| Crystal | Symmetry | Case | Functional | Remark | Result |
|---|---|---|---|---|---|
| Na4Ti11Si5O34 | C2/m | - | ML-r2SCAN | - | shear modulus of elasticity 55 GPa |
| NH4AuCl3 | P4/mmm | - | ML-HSE06 | - | estimated energy gap 0.51 eV |
| neodymium thorium telluride (NdThTe6) | Pm | - | ML-HSE06 | 4f levels left out | estimated energy gap 0.00 eV |
| magnesium cobalt copper oxide (Mg2CoCu2O4) | P1 | neutral oxygen vacancy defect (VO), under oxygen-rich conditions | ML-r2SCAN | - | ΔEf 4.30 eV |